Ca3Pd4Zn7 (space group C2/m) by ML-r2SCAN meta-GGA -> elastic tensor component C11 107 GPa
Na3Ba2BiO6 (space group Fddd, no. 70), at 300 K by ML-r2SCAN meta-GGA -> frequency at 90% cumulative lattice thermal conductivity 260 1/cm
Er3V6ZnIr2Rh3 (space group I-4m2, no. 119) by ML-r2SCAN meta-GGA -> interband ε2 at 0.75 eV 54
AuMnN2 (space group P-6m2, no. 187) by ML-r2SCAN meta-GGA -> DOS(EF) 0.281 per eV per atom